Within ML-DFT (r2SCAN), Ba1 In2 Rh1 Sc1 [#44] is found to have a Young modulus of 60 GPa.